At the ML model of a learned potential level, a-Si–Al–Sc–O (18.2 at.% Si, 15.3 at.% Al, 2.9 at.% Sc and 63.6 at.% O) shows a density of 2.53 g/cm³. According to an ML model of a learned potential, a-Si–Al–La–O (19.2 at.% Si, 14.1 at.% Al, 2.9 at.% La and 63.8 at.% O) has a density of 2.78 g/cm³. According to an ML model of a learned potential, amorphous In53Si26Sc21 oxide has a density of 4.15 g/cm³. According to an ML model of a learned potential, amorphous Ge64Ta33Ti3 oxide has a density of 4.49 g/cm³.